To the reader: each result here is what a machine-learned model estimates the named functional would give, not a calculation or measurement. Some random noise has been added.

For an interstitial Ta atom attached to a dopant-vacancy complex of composition C3V in Ge (Fd-3m), the trap binding energy (last interstitial only, all species neutral, positive if trapped) at the ML-HSE06 level of theory is 5.8 eV.
We report the ML-HSE06 total complex binding energy (summed formation energies of the neutral constituents minus that of the neutral cluster) for a vacancy with one Be and three S on neighbouring lattice sites in Si as 10.11 eV.
The incremental interstitial binding energy for a vacancy with three Ga on neighbouring lattice sites in germanium with Al at an interstitial site attached (remark: all defects neutral), according to ML-HSE06, is about 4.6 eV.
Question: For Sr occupying one Ge site paired with Mg on a host lattice site at nearest-neighbour distance in Ge (Fd-3m) (remark: all defects neutral), what is the defect-pair binding energy in ML-HSE06? Answer: about 2.2 eV.
The predicted neutral complex binding energy for an extra B atom between lattice sites with Co on the Ge sublattice as its nearest neighbour in germanium, using ML-HSE06, is 2.8 eV.
The complex binding energy (sum of the two neutral formation energies minus that of the neutral pair) for a defect pair in SiGe with Br on the Ge sublattice next to a single Hf interstitial, according to ML-HSE06, is 2.7 eV.
ML-HSE06 predicts the stepwise interstitial binding energy for the In3V complex in Ge after capturing the S_i defect (remark: all defects neutral) to be about 4.2 eV.
The entry for a dopant-vacancy complex of composition SeAsV in Si (remark: all defects neutral) records the ML-HSE06 overall binding energy as 4.53 eV.
